# Machine-learning estimates

At the ML-r2SCAN+rVV10 with HSE06 band edges level, cadmium-site lithium in Cd<sub>2</sub>HgSeS<sub>2</sub> in No. 36 (in the growth that favours it most) (remark: further charges may be stable) shows a formation energy with Fermi level in mid gap of 0.41 eV.
According to ML-r2SCAN with HSE06 band edges, antimony-site carbon in GaIr<sub>2</sub>Nb<sub>2</sub>Sb in No. 122 (in the growth that favours it most) (remark: further charges may be stable) has a formation energy with Fermi level in mid gap of 5.70 eV.
According to ML-r2SCAN+rVV10 with HSE06 band edges, molybdenum-site rhenium in MoTe<sub>2</sub> in No. 187 (in the growth that favours it most) (remark: further charges may be stable) has a formation energy with Fermi level in mid gap of 0.76 eV.
At the ML model of the study of a defect (r2SCAN+rVV10, against HSE06's band edges) level, tellurium-site oxygen in CdTe in No. 186 (remark: further charges may be stable) shows a defect's formation energy in mid-gap, under the growth that favours it of 1.31 eV.
At the ML-r2SCAN+rVV10 with HSE06 band edges level, an antimony self-interstitial in In<sub>4</sub>Sb<sub>3</sub>As in No. 121 (in the growth that favours it most) (remark: further charges may be stable) shows a formation energy with Fermi level in mid gap of 2.50 eV.
According to an ML model of the study of a defect (r2SCAN, against HSE06's band edges), cobalt at an interstitial site in NbPr<sub>2</sub>LiO<sub>6</sub> in No. 14 (remark: further charges may be stable) has a defect's formation energy in mid-gap, under the growth that favours it of 1.34 eV.
According to ML-r2SCAN with HSE06 band edges, a vacancy on the tin sublattice in chalcopyrite SnMgP<sub>2</sub> (in the growth that favours it most) (remark: further charges may be stable) has a formation energy with Fermi level in mid gap of 2.22 eV.
According to ML-r2SCAN with HSE06 band edges, Cl on F's site in MgF2 in Pbcn (in the growth that favours it most) (remark: further charges may be stable) has a formation energy with Fermi level in mid gap of 1.23 eV.